Surrogate-model predictions

1. Ge [Fd-3m], Sb migration by the interstitial mechanism, diamond-cubic, charge +3: ML-predicted HSE06 migration barrier 1.47 eV
2. fluorite-type calcium fluoride [Fm-3m], V_Ca-mediated Ta_Ca diffusion, +1 charge state: surrogate r2SCAN migration barrier 3.02 eV
3. rhombohedral lithium tantalate [R3c], interstitial As diffusion, +1 charge state: surrogate r2SCAN migration barrier 0.91 eV
4. SiC [F-43m], Nb migration by the interstitial mechanism, 3C, charge 0: ML-estimated r2SCAN migration barrier 1.71 eV
5. zinc blende boron arsenide [F-43m], V_B-mediated Zr_B diffusion, -1 charge state: ML-estimated r2SCAN migration barrier 3.57 eV
6. ZnO [P63mc], Se migration by the vacancy mechanism, wurtzite, on O's site, paired with a vacancy of O, charge 0: surrogate r2SCAN migration barrier 2.81 eV
7. polar orthorhombic hafnium oxide [Pca21], V_O-mediated As_O diffusion, +1 charge state: estimated r2SCAN migration barrier 1.95 eV
8. α-quartz germanium dioxide [P3121], V_O-mediated C_O diffusion, neutral: estimated r2SCAN migration barrier 3.03 eV
9. rutile tin dioxide [P42/mnm], interstitial Ge diffusion, +4 charge state: estimated r2SCAN migration barrier 0.54 eV
10. zinc blende gallium antimonide [F-43m], interstitial Be diffusion, +2 charge state: surrogate HSE06 migration barrier 0.42 eV
11. θ-alumina [C2/m], interstitial N diffusion, +1 charge state: ML-predicted r2SCAN migration barrier 1.54 eV
12. bixbyite scandium oxide [Ia-3], V_Sc-mediated W_Sc diffusion, neutral: ML-r2SCAN migration barrier 3.49 eV
13. tetragonal tin monoxide [P4/nmm], interstitial C diffusion, +4 charge state: ML-r2SCAN migration barrier 1.05 eV
14. ZrO2 [P42/nmc], S migration by the interstitial mechanism, tetragonal, charge 0: ML-estimated r2SCAN migration barrier 0.88 eV
15. BeO [P63mc], W migration by the interstitial mechanism, wurtzite, charge +6: ML-estimated r2SCAN migration barrier 3.29 eV
16. rock salt magnesium oxide [Fm-3m], V_O-mediated Cl_O diffusion, +1 charge state: surrogate r2SCAN migration barrier 4.81 eV